## amorphous Ga58Sn34Zr8 oxide
ML-r2SCAN+rVV10 results
remark: a learned potential made the glass
avg. CN of cations: 5.24

## a-(ZrO2)0.85(HfO2)0.15
ML-r2SCAN+rVV10 results
remark: a learned potential made the glass
avg. CN of cations: 6.57

## a-(Ta2O5)0.299(HfO2)0.571(TiO2)0.13
ML-r2SCAN+rVV10 results
remark: a learned potential made the glass
avg. CN of cations: 6.01

## amorphous Al70Si30 oxynitride with 42% N
ML-r2SCAN+rVV10 results
remark: a learned potential made the glass
avg. CN of cations: 4.23

## amorphous W78Mg12Ge10 oxide
ML-r2SCAN+rVV10 results
remark: a learned potential made the glass
avg. CN of cations: 5.00

## a-(Y2O3)0.63(K2O)0.37
ML-r2SCAN+rVV10 results
remark: a learned potential made the glass
avg. CN of cations: 5.71

## a-Hf0.84Lu0.16O0.96N0.64
ML-r2SCAN+rVV10 results
remark: a learned potential made the glass
avg. CN of cations: 5.92

## amorphous Al70Hf19Si11 oxynitride with 50% N
ML-r2SCAN+rVV10 results
remark: a learned potential made the glass
avg. CN of cations: 4.52

## amorphous Ir54Y36Ge10 oxide
ML-r2SCAN+rVV10 results
remark: a learned potential made the glass
avg. CN of cations: 5.62

## a-(HfO2)0.589(BaO)0.396(Sc2O3)0.015
ML-r2SCAN+rVV10 results
remark: a learned potential made the glass
avg. CN of cations: 6.31

## a-(HfO2)0.62(CaO)0.27(ZrO2)0.11
ML-r2SCAN+rVV10 results
remark: a learned potential made the glass
avg. CN of cations: 6.25

## a-(Y2O3)0.4(Al2O3)0.29(B2O3)0.19(In2O3)0.12
ML-r2SCAN+rVV10 results
remark: a learned potential made the glass
avg. CN of cations: 5.20